Estimates, from a fitted model

Table. ML-estimated energy of formation [eV per atom].
As2Be = -0.25
WYN3 = -1.06
PSe2 = -0.16
CuSO3 = -1.14
RhFO = -1.30
Ta0.07B2Mo0.93 = -0.43
Mo13Er = 0.00
Bi3S5 = -0.30
Ag3BiS3 = -0.21
Ag2CeP2O8 = -2.33
NaSrAsO4 = -2.40
Sr2VYO6 = -3.27
C3ZnO7 = -1.45
BaCl2H4S2 = -1.09
Sb4N3Cl11 = -0.60
NbN4 [C2/c] = -0.01
Mn2Ge = -0.18
Bi1.3426As0.0274Sb0.55Pt = -0.37
Ru0.76Ir0.24O2 = -1.03
barium sulfite = -2.48
WGd2O6 = -3.23
Ag2CS3 = -0.03
KH2C3SCl2O4 = -0.94
scandium trihydride = -0.52